Surrogate-model predictions

Q: What does estimated HSE06 give for Sb on Zn's site next to W on Zn's site in InGaZnO4 in P2/m (an ordered alloy)?
A: The binding energy (positive if they attract) (Fermi level at the valence band's top) is -3.85 eV.

Q: What does ML-HSE06 give for Zn_Ti-C_i in anatase (TiO2) (remark: shallow levels aren't counted)?
A: The transition level above valence band (+2/0) is 3.21 eV.